Estimated by a model fitted to DFT

diamond cubic Si, vacancy left by a missing Si atom as a nearest neighbour of one Ge atom in place of a host Si atom by ML-estimated HSE06 -> binding energy (positive if they attract) (Ge_Si(0) + v_Si(-2) → Ge_Si–v_Si(-2)) 0.39 eV
wurtzite AlN, single Sc atom replacing Al paired with one Mo atom in place of a host Al atom at nearest-neighbour distance by estimated HSE06 -> fixed-charge binding energy (q = 0) 0.18 eV
ZrO2 (P42/nmc), Ni on interstitial sites [+2], tetragonal by estimated r2SCAN -> kinetic barrier to long-range diffusion 2.3 eV
bulk 2H-MoS2, Mo at a S site beside Mg in place of one Mo atom by ML-HSE06 -> energy released by the reaction Mg_Mo(-2) + Mo_S(+1) → Mg_Mo–Mo_S(-1) 1.67 eV
zinc-blende InP (F-43m), B_In substitutional defect immediately neighbouring the N_P substitutional defect by ML-predicted HSE06 -> binding energy when E_F lies at the conduction band's bottom -0.3 eV
monoclinic HfO2 (P21/c), complex of a Li atom occupying a Hf site and a N atom at an interstitial site by estimated HSE06 -> charge-conserving binding energy for Li_Hf(-3) + N_i(+2) → Li_Hf–N_i(-1) 3.16 eV
beta-Si3N4 (P63/m), 1NN complex of Si occupying one N site with the Li_Si substitutional defect by ML-HSE06 -> fixed-charge binding energy for Li_Si(-3) + Si_N(-1) → Li_Si–Si_N(-4) -0.65 eV
3C-SiC, interstitial Mg, q = 0 by ML-estimated r2SCAN -> energy barrier for diffusion (excluding formation) 2.07 eV
cubic Y2O3 (Ia-3), complex of a B_Y substitution and an extra, interstitial oxygen atom by ML-estimated HSE06 (remark: shallow levels aren't counted) -> location of ε(0/-2) above the valence band edge 2.1 eV
α-quartz SiO2 (P3221), B_Si-Li_Si complex by ML-HSE06 (remark: shallow levels aren't counted) -> energy of the -2/-3 transition above the valence band top 4.64 eV
θ-aluminum oxide, carbon atom occupying an aluminum lattice site neighboring interstitial vanadium by estimated HSE06 -> binding energy (positive if they attract) (C_Al(+1) + vanadium_i(+2) → C_Al–vanadium_i(+3)) 0.03 eV
B4 ZnO, complex of a lanthanum atom occupying a zinc site and tin at a zinc site by surrogate HSE06 (remark: shallow levels aren't counted) -> +3/+2 level, VBM-referenced 1.98 eV